At the ML-DFT-r2SCAN level, tetragonal Cu2BeSiSe4 (I-42m, No. 121) shows an optical dielectric constant of 7.98.
At the ML-DFT-r2SCAN level, amorphous Ta45Si34Al21 oxide (remark: a learned potential made the glass) shows a ΔEf of -2.96 eV atom⁻¹.
According to an ML model of the study of a defect (r²SCAN+rVV10, against HSE06's band edges), Sn on In's site in CdInPSe (R3m) (remark: further charges may be stable) has a ΔEf of the defect at midgap under optimal growth conditions for its formation of -0.19 eV.
At the ML-r²SCAN+rVV10 level, Al(111) on YPO4(100) (zircon structure) (remark: this method failed a lab check) shows an ideal work of separation of 0.61 J/m^2.
At the ML-r²SCAN+rVV10 with HSE06 band edges level, the CuAl(11-2)/antimony triiodide (01-12) interface (remark: this method failed a lab check) shows a Schottky barrier Φn of 0.71 eV.
According to ML-r²SCAN+rVV10 with HSE06 band edges, copper(001) in contact with lanthanum scandate (100) (orthorhombic perovskite type) has a Schottky barrier Φn of 2.28 eV.
At the ML-r²SCAN+rVV10 level, orthorhombic FrBaSb (001) (Pnma, No. 62) shows an ionization potential (IP) of 2.26 eV.
According to ML-DFT-r2SCAN, the (001) surface of MgBa3O8 (C2/m) has an E_surf of 0.37 J/m^2.
At the ML-r²SCAN+U level, Ag2NiInF8 (P2/m) shows an estimated E_gap of 0.00 eV.
According to ML-r²SCAN, quasi-harmonic to first order, hexagonal Hf2GeO3 (P-62m, No. 189) has a mean linear thermal expansion coefficient at room temperature from r2SCAN of 7.9 ×10⁻⁶ K⁻¹.
At the ML-r²SCAN+D3 level, a-Ga49As23S22Se6 (remark: a learned potential made the glass) shows an estimated bandgap energy with band tails omitted of 1.81 eV.
According to ML-r²SCAN+rVV10 with HSE06 band edges, the FeNi3(100)/MgRh2O4(110) interface (remark: this method failed a lab check) has a Schottky barrier Φn of 1.59 eV.
According to ML-r²SCAN+rVV10, a Ba2ZnO3(001)/trigonal lanthanum oxide (0001) junction (remark: this method failed a lab check) has an ideal work of separation of 1.09 J/m^2.
According to ML-r²SCAN+rVV10 with HSE06 band edges, an Ag-on-Cd antisite in tetragonal Ag2CdSiTe4 (I-42m, No. 121) (remark: further charges may be stable) has a (0/-) level relative to the valence band maximum of 0.04 eV.
According to ML-r²SCAN with HSE06 band edges, interstitial O in monoclinic strontium dialuminate (C2/c, No. 15) (growth conditions most conducive to defect formation) (remark: further charges may be stable) has a defect formation enthalpy with the Fermi energy at midgap of 1.91 eV.
According to ML-r²SCAN+rVV10 with HSE06 band edges, the calcium(111)/Ba2HfS4(001) interface (remark: this method failed a lab check) has a Schottky barrier Φn of -0.91 eV.
According to ML-DFT-r2SCAN, monoclinic Ti8Nb (20-1) (C2/m, No. 12) has an E_surf of 2.02 J/m^2.
At the ML-r²SCAN+rVV10 level, Cu3Au(111) in contact with Sr-terminated strontium hafnate (101) (orthorhombic perovskite type) (remark: this method failed a lab check) shows an ideal work of separation of 1.02 J/m^2.
At the ML-r²SCAN+rVV10 level, monoclinic C6H4CuN6O4 (40-1) (C2/m, No. 12) shows an ionization potential (IP) of 6.71 eV.
According to ML-DFT-r2SCAN, orthorhombic Ni3Si2 (010) (Cmcm, No. 63) has a work function Φ of 4.88 eV.
At the ML-r²SCAN+rVV10 with HSE06 band edges level, Pnma NiSi(001) on P4mm BaTiO3(100) (remark: this method failed a lab check) shows a Schottky barrier Φn of 0.12 eV.
According to ML-r²SCAN+rVV10 with HSE06 band edges, the titanium dioxide (110) [P4_2/mnm]/copper niobium selenide (100) heterojunction has a VBO (TiO2 − Cu3NbSe4) of -2.35 eV.
At the ML-DFT-HSE06 level, interstitial S in tetragonal Mg2Hg3S5 (I-4m2, No. 119) (remark: further charges may be stable) shows a (+/0) level relative to the valence band maximum of 0.63 eV.
According to ML-r²SCAN, quasi-harmonic to first order, rhombohedral Li6YGeSbO9 (R3, No. 146) has a mean linear thermal expansion coefficient at room temperature from r2SCAN of 12.7 ×10⁻⁶ K⁻¹.
At the ML-DFT-r2SCAN level, a-Si0.86B0.14O0.77N0.77 (remark: a learned potential made the glass) shows a DC dielectric constant of 5.80.
At the ML-r²SCAN+rVV10 level, Ga6SnTe10 (C2) shows a mh* of 1.03 m_0.
At the ML model of the study of adsorption in HSE06 (starting from r²SCAN+rVV10's structures) level, rhombohedral Pt2AgAu (0001) (R3m, No. 160) shows a HSE06 adsorption energy of S of 0.13 eV.
At the ML-DFT-HSE06 level, monoclinic Al4Sb2Te2Se (Cm, No. 8) shows an estimated E_gap of 1.91 eV.
At the ML-DD-RSH-CAM level, substitutional Li on the Zn site in trigonal Sr2Zn2O2SeS (P3m1, No. 156) (remark: further charges may be stable) shows a (0/-) level relative to the valence band maximum of 0.81 eV.
At the ML-DFT-r2SCAN level, the interchange of one In atom and one Zn atom in monoclinic Sr2Zn2In (C2/c, No. 15) (charge: 0) shows a formation energy of a pair of neighbouring anti-site defects of 0.23 eV.
According to ML-DFT-r2SCAN, a single copper impurity atom in hexagonal hafnium (P6_3/mmc, No. 194) has an enthalpy of dissolution of the solute from its elemental form of 0.66 eV.
At the ML-DFT-r2SCAN level, rhombohedral YHf3O3N3 (R-3, No. 148) (remark: without LO-TO splitting) shows a highest Γ-point phonon frequency of 757 cm^-1.